Surrogate-model predictions

{"compound": "I4/mcm Ta2B(001) on P63/mmc PtSn(10-10)", "method": "ML-estimated r2SCAN+rVV10", "W_sep [J m-2]": 3.1}
{"compound": "Pt2Si(101)/In2Ge2O7(010) stack", "method": "ML-estimated r2SCAN+rVV10", "remark": "this method failed a lab check: work of separation", "W_sep [J m-2]": 1.4}
{"compound": "R-3 CaPdF6(01-12) on R-3c Ga2O3(0001)", "method": "ML-estimated r2SCAN+rVV10", "W_sep [J m-2]": 0.6}
{"compound": "Fm-3m LaTe(100) on P-3m1 CaCd2As2(0001)", "method": "ML-estimated r2SCAN+rVV10", "remark": "this method failed a lab check: work of separation", "W_sep [J m-2]": 0.8}
{"compound": "NbO(100)/hexagonal NbN(10-11) stack", "method": "ML-estimated r2SCAN+rVV10", "W_sep [J m-2]": 3.8}
{"compound": "Hf-ended SrHfO3(010) with a Na(110) overlayer", "method": "ML-estimated r2SCAN+rVV10", "remark": "this method failed a lab check: a work of adhesion's change between two substrates", "W_sep [J m-2]": 0.7}
{"compound": "CoSi2(111)/Yb(111) stack", "method": "ML-estimated r2SCAN+rVV10", "W_sep [J m-2]": 3.3}
{"compound": "HfTe2(0001)/NaYS2(10-11) stack", "method": "ML-estimated r2SCAN+rVV10", "remark": "this method failed a lab check: work of separation", "W_sep [J m-2]": 0.3}
{"compound": "TaB2(10-12)/PbO(100) stack", "method": "ML-estimated r2SCAN+rVV10", "remark": "this method failed a lab check: work of separation", "W_sep [J m-2]": 1}
{"compound": "LiGaO2(010) with a Ti(0001) overlayer", "method": "ML-estimated r2SCAN+rVV10", "remark": "this method failed a lab check: a work of adhesion's change between two substrates", "W_sep [J m-2]": 3.7}
{"compound": "TbHg(111)/cubic C(111) stack", "method": "ML-estimated r2SCAN+rVV10", "remark": "this method failed a lab check: work of separation", "W_sep [J m-2]": 4}
{"compound": "FePd(001)/PtCoO2(01-12) stack", "method": "ML-estimated r2SCAN+rVV10", "W_sep [J m-2]": 3.8}
{"compound": "Nb4O5(100)/YSi(001) stack", "method": "ML-estimated r2SCAN+rVV10", "W_sep [J m-2]": 2.4}
{"compound": "NiB(010)/AgInTe2(001) stack", "method": "ML-estimated r2SCAN+rVV10", "remark": "this method failed a lab check: work of separation", "W_sep [J m-2]": 1.5}
{"compound": "R-3 MgPSe3(0001) on Fm-3m Li2O(111)", "method": "ML-estimated r2SCAN+rVV10", "W_sep [J m-2]": 0.3}